{"compound": "R3c LiTaO3(11-20) on P-3m1 CaMg2N2(0001)", "method": "ML-r2SCAN+rVV10 with HSE06 band edges", "valence offset (film less substrate) [eV]": -3.34}
{"compound": "tetragonal MnF2(100) covered by rhombohedral BaTiO3(11-20)", "method": "ML-r2SCAN+rVV10 with HSE06 band edges", "valence offset (film less substrate) [eV]": -0.44}
{"compound": "tetragonal XeF2(101) covered by wolframite-type ZnWO4(111)", "method": "ML-r2SCAN+rVV10 with HSE06 band edges", "valence offset (film less substrate) [eV]": 0.32}
{"compound": "cubic KMgF3(100) covered by cubic KCl(100)", "method": "ML-r2SCAN+rVV10 with HSE06 band edges", "valence offset (film less substrate) [eV]": 2.13}
{"compound": "kesterite-type Cu2ZnSnS4(001) covered by orthorhombic Na2S5(110), coincidence cell 3", "method": "ML-r2SCAN+rVV10 with HSE06 band edges", "valence offset (film less substrate) [eV]": -0.80}
{"compound": "monoclinic Ta2O5(100) covered by antifluorite Na2O(111)", "method": "ML-r2SCAN+rVV10 with HSE06 band edges", "valence offset (film less substrate) [eV]": 2.35}
{"compound": "Fm-3m PbS(100) on I-42d CuAlS2(110)", "method": "ML-r2SCAN+rVV10 with HSE06 band edges", "valence offset (film less substrate) [eV]": 0.51}
{"compound": "hexagonal MoS2(0001) covered by cubic Ar(111)", "method": "ML-r2SCAN+rVV10 with HSE06 band edges", "valence offset (film less substrate) [eV]": -5.36}
{"compound": "trigonal CaMg2Bi2(0001) covered by tetragonal HgCdTe2(100) [zincblende (110)]", "method": "ML-r2SCAN+rVV10 with HSE06 band edges", "valence offset (film less substrate) [eV]": -1.00}
{"compound": "cubic Ge(110) covered by tetragonal CuAlS2(110)", "method": "ML-r2SCAN+rVV10 with HSE06 band edges", "valence offset (film less substrate) [eV]": -1.61}
{"compound": "tetragonal Ba2CaWO6(112) covered by tetragonal BiOCl(001), coincidence cell 3", "method": "ML-r2SCAN+rVV10 with HSE06 band edges", "valence offset (film less substrate) [eV]": -0.43}
{"compound": "C2/c LuNbO4(110) on F-43m ZnSe(100)", "method": "ML-r2SCAN+rVV10 with HSE06 band edges", "valence offset (film less substrate) [eV]": -2.40}
{"compound": "cubic GeTe(100) covered by tetragonal Ba3TiS5(001)", "method": "ML-r2SCAN+rVV10 with HSE06 band edges", "valence offset (film less substrate) [eV]": -1.28}
{"compound": "cubic Ge(111) covered by zircon-type ZrSiO4(100)", "method": "ML-r2SCAN+rVV10 with HSE06 band edges", "valence offset (film less substrate) [eV]": -4.64}
{"compound": "rhombohedral BaSiF6(11-20) covered by cubic InSb(111)A", "method": "ML-r2SCAN+rVV10 with HSE06 band edges", "valence offset (film less substrate) [eV]": 6.23}
{"compound": "Fm-3m GeTe(110) on F-43m CuCl(110)", "method": "ML-r2SCAN+rVV10 with HSE06 band edges", "valence offset (film less substrate) [eV]": 0.87}
{"compound": "rhombohedral NiTiO3(0001) covered by β-ZrMo2O8(20-1)", "method": "ML-r2SCAN+rVV10 with HSE06 band edges", "valence offset (film less substrate) [eV]": -1.93}
{"compound": "tetragonal CuGaS2(101) covered by high-temperature hexagonal BaAl2O4(0001)", "method": "ML-r2SCAN+rVV10 with HSE06 band edges", "valence offset (film less substrate) [eV]": -2.41}
{"compound": "cubic Sc2O3(100) covered by cubic AgCl(100)", "method": "ML-r2SCAN+rVV10 with HSE06 band edges", "valence offset (film less substrate) [eV]": 1.31}
{"compound": "cubic ZrO2(110) covered by hexagonal BN(0001)", "method": "ML-r2SCAN+rVV10 with HSE06 band edges", "valence offset (film less substrate) [eV]": -0.12}
{"compound": "monoclinic Ga2O3(100) covered by cubic AlP(100)", "method": "ML-r2SCAN+rVV10 with HSE06 band edges", "valence offset (film less substrate) [eV]": 3.03}
{"compound": "Fd-3m Ge(100) on Ia-3 Sc2O3(100)", "method": "ML-r2SCAN+rVV10 with HSE06 band edges", "valence offset (film less substrate) [eV]": 3.82}
{"compound": "half-Heusler LiAlSi(110) covered by monoclinic ScTaO4(110)", "method": "ML-r2SCAN+rVV10 with HSE06 band edges", "valence offset (film less substrate) [eV]": -4.74}
{"compound": "cubic ZnGa2O4(110) covered by cubic HfO2(111)", "method": "ML-r2SCAN+rVV10 with HSE06 band edges", "valence offset (film less substrate) [eV]": 0.33}
{"compound": "trigonal BaMg2Bi2(0001) covered by rhombohedral MgAl2Se4(0001), coincidence cell 2", "method": "ML-r2SCAN+rVV10 with HSE06 band edges", "valence offset (film less substrate) [eV]": -2.04}
{"compound": "Pnma YCrO3(100) on Ia-3 AgSbF6(110)", "method": "ML-r2SCAN+rVV10 with HSE06 band edges", "valence offset (film less substrate) [eV]": 1.79}
{"compound": "P42/mnm MgF2(100) on Pn-3m Cu2O(110)", "method": "ML-r2SCAN+rVV10 with HSE06 band edges", "valence offset (film less substrate) [eV]": -5.90}
{"compound": "cubic ThO2(110) covered by monoclinic PbTi3O7(100)", "method": "ML-r2SCAN+rVV10 with HSE06 band edges", "valence offset (film less substrate) [eV]": 0.62}
{"compound": "cubic Ge(111) covered by hexagonal CuI(10-10), coincidence cell 2", "method": "ML-r2SCAN+rVV10 with HSE06 band edges", "valence offset (film less substrate) [eV]": -0.85}
{"compound": "monoclinic BaBiO3(10-1) covered by cubic ZrOS(110)", "method": "ML-r2SCAN+rVV10 with HSE06 band edges", "valence offset (film less substrate) [eV]": -0.69}
{"compound": "SiC(110) (F-43m) covered by orthorhombic YBO3(100)", "method": "ML-r2SCAN+rVV10 with HSE06 band edges", "valence offset (film less substrate) [eV]": -2.85}
{"compound": "rhombohedral NaInSe2(10-11) covered by β-Mg2Si(110), coincidence cell 2", "method": "ML-r2SCAN+rVV10 with HSE06 band edges", "valence offset (film less substrate) [eV]": 1.81}